Surrogate-model predictions (not calculations).

When the (10-12) surface of ScV2N3 (space group P-3m1) is calculated with ML-RPBE, the DFT (RPBE) adsorption energy for O* is -0.38 eV.
When F$\bar{4}$3m cadmium sulfide (100)/I4/mmm Ba$_{3}$In$_{2}$O$_{6}$(001) is calculated with ML-r2SCAN+rVV10 (remark: this method failed a lab check), the work of separation is 0.89 J/m².
We ran ML-DFT-r2SCAN on the Al$_{2}$TlP$_{3}$(110) surface (space group Cmc2$_{1}$, No. 36) and found that its ionization potential is 5.67 eV.
When Sr2CaUTe6 (space group C2/m) is calculated with ML-DFT-HSE06, the predicted energy gap is 1.06 eV.